Values estimated by a neural network for materials that may not exist (not first-principles results).

Lu5HfPt6 (Amm2)
functional: ML-r2SCAN
shear modulus: 44 GPa

BiRhO3 (Cmcm)
functional: ML-HSE06, on the structure from r2SCAN+U
electronic permittivity: 8.0

indium titanium tantalum oxide (InTiTaO6) (P312, no. 149)
functional: ML-r2SCAN
formation energy: -2.8 eV/atom

Al4OZr3 (P4/mmm, no. 123), neutral oxygen monovacancy, in the oxygen-rich limit
functional: ML-r2SCAN
formation energy: 5.1 eV